ML estimates (not calculations)

Within ML-r2SCAN meta-GGA, La in Al at 450 K is found to have a ΔG_seg at grain boundaries of -1.8 eV.
The (0001) surface of Ac2Pt (P-3m1) was studied in ML-r2SCAN+rVV10, where its specific surface energy equals 0.5 J m⁻².
Within ML-r2SCAN+rVV10 with HSE06 band edges, Ia-3 La2O3(110) on P63mc CdS(10-10) is found to have a ΔEv (La2O3 relative to CdS) of -0.6 eV.
The (210) surface of orthorhombic LiBaSb (Pnma, No. 62) was studied in ML-r2SCAN meta-GGA, where its IP equals 3.7 eV.
Within ML-r2SCAN+U+rVV10, the (001) surface of monoclinic ZnMnO3 (C2/m, No. 12) is found to have an IP of 6.5 eV.
tetragonal SnAu5Ge (P4/mmm, No. 123) was studied in ML-r2SCAN meta-GGA, where its plasma frequency ωp equals 6.5 eV.
Within ML-r2SCAN meta-GGA, triclinic Ga6Ag13Pt26 (P-1, No. 2) is found to have a plasma frequency ωp of 3.3 eV.
Within ML-r2SCAN meta-GGA, Ru3Pt/amorphous Al2O3, interfacial oxygen 7 nm⁻² (remark: a learned potential made the glass) is found to have a work of separation with slabs frozen at the interface geometry of 1.5 J m⁻².
Within ML-r2SCAN meta-GGA, cubic MgAl11As7S14 (P2_13, No. 198) is found to have an incompressibility of 59 GPa.
Within ML-HSE06+D3, MgAlSbTe (Pca21) is found to have an estimated VBM–CBM gap of 2.4 eV.
BaAgSb(10-10) on a KDyS2(10-14) substrate was studied in ML-r2SCAN+rVV10 (remark: this method failed a lab check), where its work of separation per unit area equals 0.5 J m⁻².
Within ML-r2SCAN meta-GGA, hexagonal AgBe4SbO7 (P6_3mc, No. 186) is found to have an estimated VBM–CBM gap of 3.1 eV.
β-Al0.5In0.25Ga1.25O3/β-Al1.5Ga0.5O3, (010) orientation, at the in-plane lattice constant of β-Sc2O3 was studied in an ML model of a dielectric-dependent hybrid+SOC (remark: this method failed a lab check), where its ΔEc (β-Al1.5Ga0.5O3 relative to β-Al0.5In0.25Ga1.25O3) equals 1.2 eV.
Within ML-r2SCAN+rVV10, rhombohedral Y2CSe (R-3m, No. 166) is found to have a shear modulus of 77 GPa.
Within ML-r2SCAN meta-GGA, cubic TaNi4Ir (F-43m, No. 216) is found to have a shear modulus of 136 GPa.
Within ML-r2SCAN meta-GGA, a CaGe2 contact to SiGe(110) is found to have a specific interface energy γi of 0.5 J m⁻².
Within ML-HSE06+SOC, AlAs0.0625Sb0.9375/Zn0.25Cd0.5Mg0.25Se, (001) orientation, at the in-plane lattice constant of GaSb (remark: this method failed a lab check) is found to have a ΔEc (Zn0.25Cd0.5Mg0.25Se relative to AlAs0.0625Sb0.9375) of -0.9 eV.
Sr on Se's site in As2Se2S (R3m) (in the growth that favours it most) was studied in ML-r2SCAN+rVV10 with HSE06 band edges (remark: further charges may be stable), where its ΔHf (EF = E_VBM + Eg/2) equals 2.4 eV.
monoclinic CaCr2O7 (P2_1, No. 4) was studied in ML-HSE06 hybrid DFT, where its electronic dielectric constant equals 2.8.
Within ML-r2SCAN+U and HSE06, K2CrF5 (Pnma) is found to have a static relative permittivity of 6.1.
Within ML-HSE06 hybrid DFT, amorphous Al29.3Ta8.7O54.6N7.4 (remark: a learned potential made the glass) is found to have an estimated energy gap including band tails of 4.3 eV.
BL CoPTe was studied in ML-r2SCAN+rVV10 (remark: this method failed a lab check), where its separation energy per unit area equals 0.48 J m⁻².
Within ML-r2SCAN meta-GGA, orthorhombic CaPr4Ge4 (Pnma, No. 62) (remark: 4f levels left out) is found to have an estimated VBM–CBM gap of 0.0 eV.
CaNdAgTe3 (Cmcm) was studied in ML-r2SCAN+rVV10, where its incompressibility equals 39 GPa.